Properties predicted by machine learning for known or invented materials

formula & method & remark & result \\
\hline
a-SiYTaON (21.9 at.% Si, 13.1 at.% Y, 3.5 at.% Ta, 40.6 at.% O and 20.9 at.% N) & ML-r²SCAN & a learned potential made the glass & predicted energy gap including band tails 3.11 eV \\
amorphous scandium silicon oxide (Sc₀.₇₃Si₀.₂₇O₁.₆₃₅) & ML-HSE & a learned potential made the glass & predicted energy gap including band tails 5.38 eV \\
amorphous As89Sr11 oxynitride with 17% N & ML-r²SCAN & a learned potential made the glass & predicted energy gap including band tails 2.65 eV \\
amorphous As42Ge20Te38 & ML-r2SCAN+D3 & a learned potential made the glass & predicted band gap (tail states excluded) 1.08 eV \\
a-Te-As-S (39 at.% As and 14 at.% S, balance Te) & ML-r2SCAN+D3 & a learned potential made the glass & predicted band gap (tail states excluded) 1.12 eV \\
amorphous magnesium silicon tantalum titanium oxide (Mg₀.₆Si₀.₃₁Ta₀.₀₅Ti₀.₀₄O₁.₄₂₅) & ML-r²SCAN & a learned potential made the glass & predicted energy gap including band tails 3.70 eV \\
amorphous strontium silicon aluminum oxide (Sr₀.₄₄Si₀.₃₆Al₀.₂O₁.₄₆) & ML-r²SCAN & a learned potential made the glass & predicted energy gap including band tails 4.18 eV \\
amorphous lanthanum silicon aluminum oxide (La₀.₄₂Si₀.₃₉Al₀.₁₉O₁.₆₉₅) & ML-r²SCAN & a learned potential made the glass & predicted energy gap including band tails 4.47 eV \\